Estimates, from a fitted model

ML-estimated bandgap [eV]
NaNdGa4O8 is 4.44
Ba3N2 is 0.82
Pr0.15Eu2.85B2O6 is 2.37
Gd2Pb0.7Ce1.3O7 is 2.66
Cu3NbS3.71Se0.29 is 2.51
CaNiO2 is 2.73
Ca0.06Mg0.94S is 5.04
Li2.25Rb0.75N is 1.61
BaCeCu0.9Tl0.1Se3 is 1.66
PbC8O6F4 is 3.39
Sn0.99V0.01S2 [P42/mnm] is 2.09
olivine-type Mg2SnSe4 is 1.73
K4(HfSe5)3 is 1.90
YAs5O14 is 4.62
NdSn6P9 is 0.66
Zn6Cl1.98Br0.02S5 is 2.78
Ba4Ge3S8.99O0.01Cl2 is 2.91
FeY(SeO3)3 is 2.74
GeLu2O4 is 3.87
Na2Be4B4Te11 is 2.01
RbScTe2 is 1.70
RbZn2BBr1.97Cl0.03O3 is 5.94
Sr2HgAs2 is 0.72
CrPb0.7Sr0.3O4 is 2.26